Surrogate-model predictions

ML-predicted HSE predicts that a Zr–Mg defect pair (Zr_Cu–Mg_Cu) in cuprite red copper oxide has an E_bind ((Mg_Cu–Zr_Cu)^{•} formed from Mg_Cu^{×} + Zr_Cu^{•}, energy cost of separating the pair) of 0.35 eV. ML-predicted HSE gives K on Mo's site next to Se on S's site in 2H-MoS2 (space group P63/mmc) an E_bind ((K_Mo–Se_S)^{×} formed from K_Mo^{×} + Se_S^{×}, energy cost of separating the pair) of 0.2 eV. ML-predicted HSE predicts that a Pd–Ag defect pair (Pd_Si–Ag_Si) in elemental silicon (remark: shallow levels aren't counted) has an ε(0/-) − Ev of 0.62 eV. ML-predicted HSE gives a H–Cu defect pair (H_i–Cu_i) in β-gallium sesquioxide (remark: shallow levels aren't counted) an ε(3+/2+) − Ev of 1.47 eV. ML-predicted HSE predicts that diffusion of interstitial Ar in ordered crystalline indium gallium zinc oxide (q = 0) has a migration barrier of 1.01 eV. estimated HSE gives Cu on Zn's site next to interstitial vanadium (V, which isn't a vacancy) in wurtzite ZnO (space group P63mc) (remark: shallow levels aren't counted) an ε(3+/2+) − Ev of 0.8 eV. surrogate HSE gives migration of the P_O–V_O pair in polar orthorhombic hafnium(IV) oxide (q = 0) a migration barrier of 2.46 eV. ML-predicted HSE predicts that a vacancy–Sn defect pair (V_La–Sn_La) in rhombohedral lanthanum aluminium oxide (space group R-3c) has an E_bind ((Sn_La–V_La)^{•} formed from Sn_La^{•} + V_La^{×}, energy cost of separating the pair) of 0.48 eV.